These calculated values have been blurred a little, so none is exact

hafnon, HfSiO4, Ga(i), q = +1 by approximate r2SCAN => long-range migration barrier (along [0 0 1]) 0.01 eV
diamond cubic Si, C substituting for Si in the first coordination shell of one Ge atom in place of a host Si atom by approximate HSE06 => binding energy with pair and constituents neutral -0.23 eV
AlN [P63mc], Fe hopping via vacancies, wurtzite, on Al's site, paired with a vacancy of Al, charge -3, unpaired electrons: 5 by approximate r2SCAN => kinetic barrier to long-range diffusion (within the (0 0 1) plane) 2.74 eV
wurtzite GaN, missing Ga atom beside substitutional Zn on the Ga sublattice by approximate HSE06 (remark: Zn_Ga–v_Ga can rearrange into a lower defect) => thermodynamic -1/-2 level above the valence band 1.82 eV
α-quartz SiO2, nearest-neighbor pair of an oxygen vacancy and a vacancy on the oxygen site by approximate HSE06 => neutral binding energy 0.07 eV
Sc2O3, Cl_O–V_O pair in charge state +1, bixbyite by approximate r2SCAN (remark: At the lowest form or the saddle a carrier is only weakly bound, and spreads over much of the supercell) => migration barrier (in all three dimensions) 2.96 eV
SiC, P(i), q = +3, 3C by approximate r2SCAN (remark: In r2SCAN a form with the displaced host atom further from the guest, or the host further rearranged, lies up to 0.5 eV below the lowest compact form) => migration barrier (in all three dimensions) 1.52 eV
C-type Y2O3, Al on Y's site next to a vacancy of Y by approximate HSE06 (remark: the host may rearrange around Al_Y–v_Y(0)) => binding energy for all-neutral constituents 0.49 eV
diamond (C), nearest-neighbor pair of a Sn atom occupying a C site and substitutional Be on the C sublattice by approximate HSE06 => binding energy evaluated at mid-gap 3.71 eV
monoclinic HfO2, S_O-Cu_i complex by approximate HSE06 (remark: the host may rearrange around S_O–Cu_i(+8); S_O–Cu_i(+8) may not be converged; the host may rearrange around S_O(+6); S_O(+6) may not be converged; a level of S_O–Cu_i may be missing) => complex binding energy, S_O(+6) + Cu_i(+2) → S_O–Cu_i(+8) -2.11 eV
rock-salt MgO, N on O's site next to N on O's site by approximate HSE06 (remark: N_O–N_O(+4) may not be converged) => binding energy associated with N_O(+1) + N_O(+3) → N_O–N_O(+4) 3.07 eV
zircon (ZrSiO4), H_i-H_i pair by approximate HSE06 => binding energy with the Fermi level at the host's own trapped electron's level -0.42 eV
Si2N2O [Cmc21], Al on Si's site next to O on N's site by approximate HSE06 => ε(+1/0) above the valence band maximum -0.15 eV
fluorite CaF2, V_Ca-V_F pair by approximate HSE06 (remark: the host may rearrange around v_Ca–v_F(+2); a lower state of v_Ca–v_F(+2) may be missing; the host may rearrange around v_Ca(+1); a lower state of v_Ca(+1) may be missing) => fixed-charge binding energy (q = +2) 0.24 eV
rhombohedral LaAlO3, vacancy left by a missing La atom and one N atom in place of a host O atom on neighbouring sites by approximate HSE06 => energy released by the reaction N_O(0) + v_La(-3) → N_O–v_La(-3) 0.25 eV
sapphire (Al2O3), carbon at an oxygen site next to nitrogen in place of one oxygen atom by approximate HSE06 => +1/0 thermodynamic level (from VBM) 3.42 eV
zinc-blende GaSb, Zn_Ga-V_Ga pair by approximate HSE06 => charge-conserving binding energy for Zn_Ga(-1) + v_Ga(-1) → Zn_Ga–v_Ga(-2) -0.22 eV
zinc-blende GaAs, first-neighbour pair formed by S on the As sublattice and H at an interstitial site by approximate HSE06 => transition level below conduction band (+2/0) 0.54 eV
anatase (TiO2), 1NN complex of a vacancy left by a missing Ti atom with F at a site normally held by O by approximate HSE06 (remark: the host may rearrange around F_O–v_Ti(+1)) => ε(+1/-3) referenced to the valence band edge 2.12 eV
monoclinic ZrO2 [P21/c], Cl substituting for O with Si at a site normally held by Zr as its nearest neighbour by approximate HSE06 => +1/-1 thermodynamic level (from VBM) 4.98 eV
hexagonal La2O3, +4 state of Si_int by approximate HSE06 (remark: The lowest form's or the saddle's largest moves, in the smaller cell and then in HSE06, add up to over 0.8 Å, so HSE06's value is less sure) => diffusion barrier (within the (0 0 1) plane) 2.2 eV
BN, interstitially diffusing Fe [+2], zinc-blende by approximate r2SCAN (remark: At the highest saddle the closed shell isn't the lowest electronic state) => hopping barrier for long-range diffusion (in all three dimensions) 3.92 eV
zinc-blende SiGe, V_Si-O_i pair, an ordered alloy by approximate HSE06 (remark: v_Si–O_i(0) can rearrange into a lower defect; v_Si–O_i(-1) can rearrange into a lower defect) => 0/-1 level, VBM-referenced 0.5 eV
InGaZnO4 [P2/m], N_O substitutional defect in the first coordination shell of N on the O sublattice, an ordered alloy by approximate HSE06 => position of the +1/-1 level above the VBM 1.89 eV
zinc-blende GaP [F-43m], S_P-V_Ga pair by approximate HSE06 (remark: v_Ga can rearrange into a lower defect) => binding energy of the pair in charge state 0 1.28 eV
beta-Ga2O3, nearest-neighbor pair of a vacancy on the gallium site and a tin atom occupying a gallium site by approximate HSE06 (remark: Sn_Ga–v_Ga(+2) can rearrange into a lower defect; the host may rearrange around Sn_Ga–v_Ga(+2); Sn_Ga–v_Ga can rearrange into a lower defect; v_Ga(+1) can rearrange into a lower defect; the host may rearrange around v_Ga(+1); v_Ga can rearrange into a lower defect) => binding energy of the +2 complex 0.61 eV